Estimated by a model fitted to DFT

| formula | symmetry | system | functional | result |
|---|---|---|---|---|
| alpha-SnO | P4/nmm | extra, interstitial carbon atom beside germanium on the tin site | ML-estimated HSE06 | binding energy (positive if they attract) (Fermi level at the conduction band's bottom) 0.43 eV |
| zinc-blende ZnS | - | Mn on Zn's site next to a vacancy of Zn | ML-predicted HSE06 | binding energy of the neutral pair 0.43 eV |
| wurtzite AlN | P63mc | nearest-neighbor pair of a Fe_i interstitial and a bromine atom occupying a nitrogen site | surrogate HSE06 | Fermi-level-dependent binding energy at mid-gap -0.42 eV |
| rutile GeO2 | - | nearest-neighbor pair of a Ge vacancy and In substituting for Ge | ML-predicted HSE06 | binding energy (positive if they attract) (In_Ge(-1) + v_Ge(-2) → In_Ge–v_Ge(-3)) -0.04 eV |
| low quartz (SiO2) | - | Sn on Si's site next to interstitial K | ML-predicted HSE06 | binding energy, neutral complex from neutral partners 2.67 eV |
| antiferrodistortive SrTiO3 | - | 1NN complex of P at a site normally held by Sr with a single F interstitial | estimated HSE06 | E_B (neutral) 2.88 eV |
| monoclinic HfO2 | P21/c | substitutional Fe on the Hf site adjacent to interstitial Li | ML-estimated HSE06 | energy released by the reaction Fe_Hf(0) + Li_i(+1) → Fe_Hf–Li_i(+1) 0.39 eV |
| fluorite CaF2 | - | Cu on Ca's site next to a vacancy of Ca | surrogate HSE06 | energy released by the reaction Cu_Ca(+1) + v_Ca(0) → Cu_Ca–v_Ca(+1) 0.97 eV |
| Si-I | - | Mn_i interstitial beside an Al_Si substitution | ML-predicted HSE06 | binding energy for all-neutral constituents 1.69 eV |
| β-Ga2O3 | - | boron at a gallium site next to a gallium vacancy | ML-predicted HSE06 | pair binding energy at total charge -1 0.38 eV |
| c-In2O3 | - | Hf_In-N_i pair | estimated HSE06 | binding energy for E_F pinned at the conduction band's bottom 1.03 eV |
| zinc-blende ZnTe | - | Sc_Zn substitution next to the Zn vacancy | estimated HSE06 | binding energy (positive if they attract) (Sc_Zn(+1) + v_Zn(-2) → Sc_Zn–v_Zn(-1)) 0.77 eV |
| CuAu-type InGaAs2 | - | empty In lattice site in the first coordination shell of B at a site normally held by Ga, an ordered alloy | ML-predicted HSE06 | energy lowering upon pairing, B_Ga(0) + v_In(-1) → B_Ga–v_In(-1) 0.05 eV |
| zinc-blende GaAs | - | nearest-neighbor pair of a F_i interstitial and a Cu_Ga substitution | estimated HSE06 | binding energy at E_F = mid-gap -0.15 eV |
| rhombohedral LaAlO3 | - | C interstitial beside a Cl_O substitution | estimated HSE06 | binding energy (positive if they attract) (Fermi level at the valence band's top) -0.44 eV |
| ZB InP | - | nearest-neighbor pair of a Si atom occupying a P site and a Be atom occupying an In site | ML-HSE06 | defect-pair binding energy for Be_In(-1) + Si_P(-1) → Be_In–Si_P(-2) -0.32 eV |